Estimated by a model fitted to DFT

compound; functional; remark; work of separation [J m⁻²]
dimolybdenum nitride (001) [I4₁/amd]/YMg (100) [Pm-3m] interface; ML-r2SCAN+rVV10; -; 2.71
P63/mmc NiAs(10-10) on P63mc AlN(10-10); ML-r2SCAN+rVV10; this method failed a lab check: work of separation; 1.47
P63/mmc Lu(0001) on Pa-3 ZnSe2(110); ML-r2SCAN+rVV10; this method failed a lab check: work of separation; 3.65
niobium diboride (0001) [P6/mmm]/copper aluminum diselenide (101) [I-42d] interface; ML-r2SCAN+rVV10; this method failed a lab check: work of separation; 2.38
LaGa₂ (10-11) [P6/mmm]/Ti₅Al₂C₃ (0001) [R-3m] interface; ML-r2SCAN+rVV10; -; 2.89
vanadium diboride (10-12) [P6/mmm]/iron monosilicide (110) [P2₁3] interface; ML-r2SCAN+rVV10; this method failed a lab check: work of separation; 4.74
diyttrium carbide (0001) [R-3m]/SrTl (111) [Pm-3m] interface; ML-r2SCAN+rVV10; -; 1.64
niobium disilicide (0001) [P6₂22]/molybdenum disulfide (0001) [P6₃/mmc] interface; ML-r2SCAN+rVV10; this method failed a lab check: work of separation; 0.77